amorphous Mg38Ta28Al26Si8 oxide by an ML model of a learned potential => mass density (ρ) 4.81 g/cm³
Ge$_{19}$Sb$_{19}$Se$_{53}$S$_{9}$ glass by an ML model of a learned potential => mass density (ρ) 4.41 g/cm³